These calculated values have been blurred a little, so none is exact

compound	symmetry	system	method	remark	result
tetragonal rutile SnO2	-	Al-on-Sn substitution with a single Al atom replacing Sn as its nearest neighbour	approximate HSE06	-	charge-conserving binding energy for Al_Sn(0) + Al_Sn(+1) → Al_Sn–Al_Sn(+1) 0.47 eV
diamond cubic Si	-	one Zn atom in place of a host Si atom immediately neighbouring Bi substituting for Si	approximate HSE06	-	energy lowering upon pairing, Bi_Si(+1) + Zn_Si(-2) → Bi_Si–Zn_Si(-1) 1.47 eV
wurtzite GaN	P63mc	Mg-on-Ga substitution as a nearest neighbour of C substituting for N	approximate HSE06	-	energy gain upon C_N(0) + Mg_Ga(-1) → C_N–Mg_Ga(-1) 0.36 eV
4H-SiC	P63mc	substitutional Si on the C sublattice paired with substitutional Ti on the Si sublattice	approximate HSE06	-	binding energy with pair and constituents neutral -0.28 eV
α-quartz SiO2	P3221	substitutional magnesium on the silicon sublattice paired with a sodium interstitial	approximate HSE06	-	binding energy of the -1 complex 2.23 eV
α-Al2O3	R-3c	Ca on Al's site next to Ga on Al's site	approximate HSE06	-	fixed-charge binding energy (q = +1) 0.26 eV
α-SnO	P4/nmm	Y in place of one Sn atom beside substitutional Na on the Sn sublattice	approximate HSE06	-	binding energy (positive if they attract) (Na_Sn(-1) + Y_Sn(+1) → Na_Sn–Y_Sn(0)) 0.14 eV
Hf0.5Zr0.5O2 in hafnia's polar orthorhombic form, with Hf and Zr in alternate (001) planes	-	Sc at a Hf site paired with W substituting for Hf	approximate HSE06	some electrons of Sc_Hf–W_Hf(-4) may be the host's own; some electrons of W_Hf(-3) may be the host's own	defect-pair binding energy for Sc_Hf(-1) + W_Hf(-3) → Sc_Hf–W_Hf(-4) -0.38 eV
monoclinic HfO2	-	Sn on Hf's site next to interstitial N	approximate HSE06	N_i can rearrange into a lower defect	energy released by the reaction Sn_Hf(0) + N_i(+3) → Sn_Hf–N_i(+3) 0.67 eV
beta-Si3N4	P63/m	Si on N's site next to Ti on Si's site	approximate HSE06	-	binding energy (positive if they attract) (Si_N(+1) + Ti_Si(-1) → Si_N–Ti_Si(0)) 1.31 eV
wurtzite AlN	P63mc	Hf on Al's site next to Mg on Al's site	approximate HSE06	-	binding energy (positive if they attract) (Hf_Al(+1) + Mg_Al(-1) → Hf_Al–Mg_Al(0)) 1.09 eV
zinc-blende GaAs	F-43m	Ga on As's site next to N on As's site	approximate HSE06	-	binding energy of the neutral pair 0.09 eV
bixbyite In2O3	-	Mg at a site normally held by In and a single Zr atom replacing In side by side	approximate HSE06	-	binding energy (positive if they attract) (Mg_In(0) + Zr_In(+1) → Mg_In–Zr_In(+1)) -0.18 eV
alpha-quartz GeO2	P3121	nearest-neighbor pair of fluorine on the oxygen site and a F_O substitution	approximate HSE06	-	pair binding energy at total charge +2 -0.44 eV
BN	F-43m	complex of a C_N substitution and a V_B vacancy	approximate HSE06	C_N–v_B(+1) can rearrange into a lower defect; C_N–v_B can rearrange into a lower defect	complex binding energy for total charge +1 1.88 eV
2H-MoS2	P63/mmc	Re at a Mo site paired with a V_S vacancy	approximate HSE06	the donor level of Re_Mo is probably too deep	binding energy of the pair in charge state +1 0.15 eV